Estimated by a model fitted to DFT

| formula | symmetry | case | method | result |
|---|---|---|---|---|
| Y2O3 | Ia-3 | migration of interstitial Co, bixbyite, charge +2 | ML-estimated HSE06 | migration barrier 1.23 eV |
| HfO2 | - | interstitial Pd atom in charge state +2, polar orthorhombic | surrogate r2SCAN | migration barrier 2.23 eV |
| SiC | F-43m | vanadium migration by the vacancy mechanism, 3C, on Si's site, paired with a vacancy of Si, charge +2 | surrogate HSE06 | migration barrier 6.36 eV |
| CdTe | F-43m | migration of interstitial Hf, zinc-blende, charge +1 | ML-r2SCAN | long-range migration barrier 1.25 eV |
| Ge | Fd-3m | -1 state of the C_Ge–V_Ge complex, diamond-cubic | ML-estimated r2SCAN | migration barrier 2.19 eV |
| ZnO | P63mc | In in interstitial configuration in the +1 charge state, wurtzite | ML-r2SCAN | long-range migration barrier 0.78 eV |
| bulk 2H-MoS2 | - | W(i) [+6] | ML-predicted HSE06 | migration barrier 1.58 eV |
| GaSb | - | interstitial Nb with charge +2, zinc-blende | surrogate r2SCAN | long-range migration barrier 1.6 eV |
| ZrO2 | P21/c | diffusing Ni interstitials in charge state +3, monoclinic | ML-predicted r2SCAN | migration barrier 3.31 eV |
| SnO | P4/nmm | Zr migration by the interstitial mechanism, tetragonal, charge +2 | ML-HSE06 | kinetic barrier to long-range diffusion 0.97 eV |
| InGaZnO4 | - | interstitial Co atoms in charge state +3, ordered crystalline | ML-r2SCAN | migration barrier 1.17 eV |
| MgO | - | -2 state of C in interstitial configuration, rock-salt | surrogate HSE06 | long-range migration barrier 1.99 eV |
| InP | F-43m | Au_i with charge +1, zinc-blende | surrogate HSE06 | kinetic barrier to long-range diffusion 0.64 eV |
| rock-salt ZrN | - | substitutional Ga on the Zr sublattice diffusing with a Zr vacancy | ML-predicted r2SCAN | long-range migration barrier 3.72 eV |
| La2O3 | P-3m1 | S interstitial with charge 0, hexagonal | ML-estimated HSE06 | activation energy for migration 0.94 eV |
| rutile GeO2 | - | interstitially diffusing B, q = -1 | surrogate r2SCAN | migration barrier 1.67 eV |
| Al | Fm-3m | B migration by the vacancy mechanism, fcc, on Al's site, paired with a vacancy of Al | ML-predicted r2SCAN | kinetic barrier to long-range diffusion 1.25 eV |
| zinc-blende ZnS | - | diffusing Ta interstitials carrying total charge +2 | surrogate r2SCAN | migration barrier 1.37 eV |
| SiO2 | - | Ag interstitial in the +2 charge state, α-quartz | surrogate r2SCAN | diffusion barrier 0.2 eV |
| Si2N2O | - | C interstitial [0], orthorhombic | ML-predicted r2SCAN | migration enthalpy 2.09 eV |
| θ-Al2O3 | - | Pt(i)^+1 | surrogate HSE06 | rate-limiting migration barrier 0.6 eV |
| C | Fd-3m | interstitial B diffusion, diamond-cubic, charge 0 | estimated r2SCAN | migration enthalpy 1.36 eV |
| cuprite Cu2O | - | Ti(i), q = +4 | ML-r2SCAN | diffusion barrier 0.87 eV |
| bulk 2H-WS2 | - | Cr interstitial in the +2 charge state | ML-predicted r2SCAN | diffusion barrier 0.99 eV |